Machine-learning estimates, not calculations

zinc blende gallium arsenide (F-43m, #216), In_{Ga}-Sn_{Ga}
functional: estimated hybrid DFT (HSE06)
pairing energy (positive if bound) for (In_{Ga}-Sn_{Ga})^• from In_{Ga}^× + Sn_{Ga}^•: -0.02 eV

zircon (ZrSiO4), Ba_{Si}-Vac_{Si}
functional: ML-predicted hybrid DFT (HSE06)
remark: shallow levels aren't counted
acceptor level (0/-) below Ec: 3.98 eV